Properties predicted by machine learning (not simulated directly)

[ML-r2SCAN+rVV10] Y5PdSb2 in Pnma: ΔH_f = -0.99 eV per atom
[ML-r2SCAN] non-crystalline Sb–Se (43 at.% Sb and 57 at.% Se) (remark: a learned potential made the glass): static dielectric constant ε_0 = 28.3